Estimated by a model fitted to DFT

ML-estimated HSE06 gives a Lu–F defect pair (Lu_Mg–F_O) in MgO (space group Fm-3m) a binding energy (positive if they attract) (between neutral defects) of 0.77 eV. surrogate HSE06 predicts that a S–As defect pair (S_O–As_O) in alpha-quartz SiO₂ (space group P3₂21) has a binding energy (positive if they attract) (As_O(+2) + S_O(+1) → As_O–S_O(+3)) of 1.11 eV.